Neural-network predictions for materials that may not exist (not first-principles results)

Calculations on Zr4Ti2Cr2C5(011) in Immm, #71 with ML-r²SCAN yield a WF of 3.44 eV.
Calculations on Re_i in BaCuScTe3 in Cmcm, #63 (at the allowed chemical potentials that minimize its formation energy) with ML-r²SCAN with HSE06 band edges (remark: further charges may be stable) yield a formation energy ΔEf with the Fermi level at the center of the bandgap of 2.89 eV.
With ML-r²SCAN, we obtain for ordered Zr1.25Ti0.75NbRh3 in I4/m, #87 a heat of formation of -0.69 eV/atom.
With ML-r²SCAN+rVV10 with HSE06 band edges, we obtain for the tetragonal WSi2(001)/hexagonal AcBr3(10-11) interface (remark: this method failed a lab check) an n-type barrier height of 1.85 eV.